Surrogate-model predictions

Calculations on monoclinic TaSb2(20-1) covered by β-Co(100) with surrogate r2SCAN+rVV10 yield an interfacial work of separation of 2.54 J/m^2.
With surrogate r2SCAN+rVV10, we obtain for tetragonal CuInS2(101) covered by α-Ti2Se(100) (remark: this method failed a lab check: work of separation) an interfacial work of separation of 2.69 J/m^2.
Calculations on orthorhombic FeSe2(001) covered by hexagonal NbB2(10-11) with surrogate r2SCAN+rVV10 (remark: this method failed a lab check: work of separation) yield an interfacial work of separation of 1.68 J/m^2.
Calculations on C2/m As2Te3(100) on Amm2 BaTiO3(100) with surrogate r2SCAN+rVV10 yield an interfacial work of separation of 0.3 J/m^2.
With surrogate r2SCAN+rVV10, we obtain for Ce(111) bonded to B-ended TiB2(0001) (remark: this method has passed no lab check, and failed one on pairs that react) an interfacial work of separation of 4.98 J/m^2.
Calculations on tetragonal Cs2HgO2(001) covered by cubic LaZn(110) with surrogate r2SCAN+rVV10 (remark: this method failed a lab check: work of separation) yield an interfacial work of separation of 1.23 J/m^2.
Calculations on B2 PrHg(110) covered by orthorhombic Ir3Si4(100) with surrogate r2SCAN+rVV10 yield an interfacial work of separation of 2.56 J/m^2.
Calculations on cubic LaMg(100) covered by NaCl-type GdSb(100) with surrogate r2SCAN+rVV10 yield an interfacial work of separation of 1.88 J/m^2.